ML estimates.

ML-r2SCAN+rVV10 with HSE06 band edges predicts that Hf₃AlN(021)/rhombohedral MoS₂(0001) (remark: this method failed a lab check) has an electron barrier of 0.60 eV.
ML-r2SCAN+rVV10 with HSE06 band edges predicts that SrPd₂(100)/cubic GaN(100), lattice match 2 (remark: this method failed a lab check) has an electron barrier of 1.09 eV.
ML-r2SCAN+rVV10 with HSE06 band edges gives YMg(100)/K₂Te(111) (remark: this method failed a lab check) an electron barrier of -0.04 eV.
ML-r2SCAN+rVV10 with HSE06 band edges predicts that Al(110)/ZnTiO₃(0001) (remark: this method failed a lab check) has an electron barrier of 0.80 eV.
ML-r2SCAN+rVV10 with HSE06 band edges gives Sr(0001)/AlAs(111)A (remark: this method failed a lab check) an electron barrier of 0.66 eV.
ML-r2SCAN+rVV10 with HSE06 band edges predicts that Ru(0001)/MgO(100) (remark: this method failed a lab check) has an electron barrier of 3.60 eV.
ML-r2SCAN+rVV10 with HSE06 band edges gives Ti₃InN(111)/KHgF₃(100) (remark: this method failed a lab check) an electron barrier of -0.21 eV.
ML-r2SCAN+rVV10 with HSE06 band edges predicts that P63/mmc AlTi4N3(0001) on P-3m1 Li2CeP2(0001) (remark: this method failed a lab check) has an electron barrier of 0.23 eV.
ML-r2SCAN+rVV10 with HSE06 band edges predicts that Cmcm ZrGe2(021) on Fm-3m CaO(100) (remark: this method failed a lab check) has an electron barrier of 2.42 eV.
ML-r2SCAN+rVV10 with HSE06 band edges predicts that CoPt(001)/InGaN₂(010) [wurtzite (10-10)] (remark: this method failed a lab check) has an electron barrier of 0.07 eV.
ML-r2SCAN+rVV10 with HSE06 band edges gives LuMg(110)/SiC₂N₄(100), lattice match 2 (remark: this method failed a lab check) an electron barrier of 2.25 eV.
ML-r2SCAN+rVV10 with HSE06 band edges gives Pd(100)/SrZn₂P₂(0001) (remark: this method failed a lab check) an electron barrier of 0.71 eV.
ML-r2SCAN+rVV10 with HSE06 band edges gives YSe(100)/t-HfO₂(001) (remark: this method failed a lab check) an electron barrier of 0.93 eV.
ML-r2SCAN+rVV10 with HSE06 band edges gives MoP(101̄0)/KH(100) (remark: this method failed a lab check) an electron barrier of 3.89 eV.
ML-r2SCAN+rVV10 with HSE06 band edges gives LaNi₂(111)/Ba₄As₂O(001) (remark: this method failed a lab check) an electron barrier of -0.07 eV.
ML-r2SCAN+rVV10 with HSE06 band edges gives Pt(100)/BaHI(001) (remark: this method failed a lab check) an electron barrier of 1.81 eV.
ML-r2SCAN+rVV10 with HSE06 band edges predicts that NdSe(100)/Ca₃Ti₂O₇(100) (remark: this method failed a lab check; 4f levels left out) has an electron barrier of 0.18 eV.
ML-r2SCAN+rVV10 with HSE06 band edges predicts that ZrSi₂(021)/Ag₂BaSnS₄(010), lattice match 3 (remark: this method failed a lab check) has an electron barrier of 0.87 eV.
ML-r2SCAN+rVV10 with HSE06 band edges gives Ti₅Te₄(100)/BiI₃(0001) (remark: this method failed a lab check) an electron barrier of -0.30 eV.
ML-r2SCAN+rVV10 with HSE06 band edges predicts that VN(100)/GdVO₄(100) (remark: this method failed a lab check; 4f levels left out) has an electron barrier of 0.36 eV.
ML-r2SCAN+rVV10 with HSE06 band edges gives R-3m Ti5Al2C3(0001) on P-1 In4Sn3O12(001) (remark: this method failed a lab check) an electron barrier of -0.68 eV.
ML-r2SCAN+rVV10 with HSE06 band edges predicts that Fm-3m ThGe(100) on I4/mmm Ba4Sb2O(101) (remark: this method failed a lab check) has an electron barrier of 0.40 eV.
ML-r2SCAN+rVV10 with HSE06 band edges predicts that CrO₂(110)/tetragonal PbTiO₃(100) (remark: this method failed a lab check) has an electron barrier of 2.18 eV.
ML-r2SCAN+rVV10 with HSE06 band edges predicts that NdHg(100)/TlInSe₂(110) (remark: this method failed a lab check; 4f levels left out) has an electron barrier of -0.13 eV.
ML-r2SCAN+rVV10 with HSE06 band edges gives TmAu(111)/BaMg₂Bi₂(0001) (remark: this method failed a lab check; 4f levels left out) an electron barrier of 0.37 eV.
ML-r2SCAN+rVV10 with HSE06 band edges gives Fm-3m Ag(110) on R-3m TlBiTe2(0001) (remark: this method failed a lab check) an electron barrier of -0.44 eV.
ML-r2SCAN+rVV10 with HSE06 band edges predicts that PdTe(101̄0)/AlN(112̄0) (remark: this method failed a lab check) has an electron barrier of 3.26 eV.
ML-r2SCAN+rVV10 with HSE06 band edges predicts that Co₂FeAl(100)/LaOF(001) (remark: this method failed a lab check) has an electron barrier of 2.93 eV.
ML-r2SCAN+rVV10 with HSE06 band edges predicts that Ta₂N(0001)/zinc-blende BN(111)A, lattice match 2 (remark: this method failed a lab check) has an electron barrier of 3.09 eV.
ML-r2SCAN+rVV10 with HSE06 band edges gives TmAu(111)/InGaN₂(100) [wurtzite (11-20)] (remark: this method failed a lab check; 4f levels left out) an electron barrier of 0.04 eV.
ML-r2SCAN+rVV10 with HSE06 band edges predicts that Gd₂BiO₂(103)/V₂Se₉(110) (remark: this method failed a lab check; 4f levels left out) has an electron barrier of 0.69 eV.
ML-r2SCAN+rVV10 with HSE06 band edges gives Ag(111)/CaMoO₄(001) (remark: this method failed a lab check) an electron barrier of 0.48 eV.